Estimates for ideal, clean interfaces

* Pm-3m CoAl(110) on Pm-3m LuPd(111): ML-estimated r2SCAN+rVV10 work of separation 3.25 J/m²
* Fm-3m TiN(100) on Pm-3n V3Si(110): ML-estimated r2SCAN+rVV10 work of separation 3.63 J/m²
* Cu3Au(111)/aluminum antimonide (100) interface: ML-estimated r2SCAN+rVV10 (remark: this method failed a lab check: work of separation) work of separation 1.61 J/m²
* interface between silver(111) and scandium diboride (10−11): ML-estimated r2SCAN+rVV10 (remark: this method has passed no lab check, and failed one on pairs that react) work of separation 2.04 J/m²
* Pm-3n Mo3Ge(100) on I41/a BaMoO4(001): ML-estimated r2SCAN+rVV10 (remark: this method failed a lab check: work of separation) work of separation 1.13 J/m²
* interface between gallium(010) and niobium monoboride (010): ML-estimated r2SCAN+rVV10 (remark: this method has passed no lab check, and failed one on pairs that react) work of separation 3.35 J/m²
* CaAg(001)/InGaO3(11-20) interface: ML-estimated r2SCAN+rVV10 (remark: this method failed a lab check: work of separation) work of separation 2.43 J/m²
* KLaTe2(0001)/silver bromide (111) interface: ML-estimated r2SCAN+rVV10 work of separation 0.35 J/m²
* I4/m Ti5Se4(110) on Pmn21 Ag3AsS4(110): ML-estimated r2SCAN+rVV10 (remark: this method failed a lab check: work of separation) work of separation 1.02 J/m²
* β-Co(111)/Ru2B3(10-10) interface: ML-estimated r2SCAN+rVV10 work of separation 4.46 J/m²
* Fm-3m HgF2(110) on P42/mnm Bi2MgO6(110): ML-estimated r2SCAN+rVV10 work of separation 1.05 J/m²
* YGe(010)/HfPdSn(110) interface: ML-estimated r2SCAN+rVV10 (remark: this method failed a lab check: work of separation) work of separation 2.4 J/m²
* titanium aluminum carbide 312 (0001)/Ga4GeO8(001) interface: ML-estimated r2SCAN+rVV10 (remark: this method failed a lab check: work of separation) work of separation 4.23 J/m²
* gold(110)/gallium phosphate (10-12) interface: ML-estimated r2SCAN+rVV10 (remark: this method failed a lab check: work of separation) work of separation 1.04 J/m²
* P63/mcm Y5Ge3(0001) on Fm-3m AcH2(111): ML-estimated r2SCAN+rVV10 work of separation 1.45 J/m²
* diiron boride (101)/silica(001) (P41212) interface: ML-estimated r2SCAN+rVV10 (remark: this method failed a lab check: work of separation) work of separation 1.84 J/m²
* hexagonal cadmium sulfide (0001)A/hexagonal boron nitride (0001) interface: ML-estimated r2SCAN+rVV10 work of separation 0.29 J/m²
* P21/c Co2Al9(001) on P-3m1 Mg3Sb2(10-11): ML-estimated r2SCAN+rVV10 (remark: this method failed a lab check: work of separation) work of separation 1.16 J/m²
* R-3c Cr2O3(01-12) on Fm-3m MgS(100): ML-estimated r2SCAN+rVV10 work of separation 1.77 J/m²
* Ca3SiO(110)/cadmium chloride (0001) interface: ML-estimated r2SCAN+rVV10 work of separation 0.6 J/m²
* zirconium ditelluride (0001)/silicon carbide (111)A (F-43m) interface: ML-estimated r2SCAN+rVV10 (remark: this method failed a lab check: work of separation) work of separation 0.74 J/m²
* platinum manganese (001)/platinum(111) interface: ML-estimated r2SCAN+rVV10 work of separation 4.95 J/m²
* pentatantalum trisilicide (110)/MgCu2(111) interface: ML-estimated r2SCAN+rVV10 work of separation 3.62 J/m²
* Co2AlSi2(0001)/AuSn4(010) interface: ML-estimated r2SCAN+rVV10 work of separation 1.44 J/m²